{"formula": "Li2CdNiF6", "sg": "Cc", "xc": "ML-r2SCAN+U and HSE06", "static dielectric constant": 6.41}
{"formula": "Rh3Al", "sg": "Pm-3n", "case": "V_Rh migration, path: the easiest", "xc": "ML-r2SCAN on a learned potential's paths", "migration barrier [eV]": 1.23}
{"formula": "NaLuCd2Te4", "sg": "P-3m1", "case": "Fe_Te defect, in the growth that favours it most", "xc": "ML-r2SCAN+rVV10 with HSE06 band edges", "remark": "further charges may be stable", "formation energy with Fermi level in mid gap [eV]": 2.43}
{"formula": "manganese tetraphosphide (MnP4)", "sg": "C2221", "xc": "ML-r²SCAN", "electronic permittivity": 18.5}
{"formula": "cubic Ge(110)/M-LiTa3O8(110) heterostructure", "xc": "ML-r2SCAN+rVV10 with HSE06 band edges", "valence offset (film less substrate) [eV]": 4.39}
{"formula": "Tl3Hf on amorphous HfO2", "xc": "ML-r²SCAN", "remark": "a learned potential made the glass; this method failed a lab check", "effective work function [eV]": 3.59}
{"formula": "TlMo5O(OH)6F5", "sg": "Pm", "xc": "ML-r2SCAN+rVV10", "bulk modulus [GPa]": 62}
{"formula": "Na5Al5Zn10S12O8", "sg": "I4", "xc": "ML-HSE06", "estimated band gap [eV]": 3.59}
{"formula": "HfSiS/1L BiOBr contact", "xc": "ML-r2SCAN+rVV10", "unrelaxed work of separation [J/m²]": 0.23}
{"formula": "monolayer α-In2Se3 (octahedral In down) on Ir(110)", "xc": "ML-r2SCAN+rVV10", "unrelaxed work of separation [J/m²]": 2.52}
{"formula": "In2Ta3S6", "sg": "R32", "xc": "ML-r²SCAN", "estimated band gap [eV]": 0.00}
{"formula": "SrCuSbOSe2", "sg": "P21/m", "case": "Sm_Sr defect", "xc": "ML-r2SCAN with HSE06 band edges", "remark": "further charges may be stable; 4f levels left out", "transition level above valence band (0/-1) [eV]": 1.59}
{"formula": "Sr3Ca3Zn2O8", "sg": "P43212", "case": "(001) slab", "xc": "ML-r²SCAN", "surface energy [J/m2]": 0.91}
{"formula": "Cd4Se3O", "sg": "P-43m", "xc": "ML-r2SCAN+rVV10", "shear modulus [GPa]": 12.8}
{"formula": "CuMg2InS4", "sg": "I-42m", "case": "interstitial H, in the growth that favours it most", "xc": "ML-r2SCAN with HSE06 band edges", "remark": "further charges may be stable", "formation energy with Fermi level in mid gap [eV]": 1.53}
{"formula": "MgSiO2(TeO3)", "sg": "R-3", "xc": "ML-r²SCAN", "electronic permittivity": 3.38}